Surrogate-model predictions

crystal & theory & remark & work of separation per unit area [J/m^2] \\
\hline
cubic Ni$_{3}$Ge(111) on a tetragonal SrAu$_{2}$O$_{4}$(110) substrate & estimated r2SCAN+rVV10 & this method failed a lab check: work of separation & 2.77 \\
P63/mmc Zn(0001) on P21/c HfO2(10-1) & estimated r2SCAN+rVV10 & this method failed a lab check: work of separation & 0.79 \\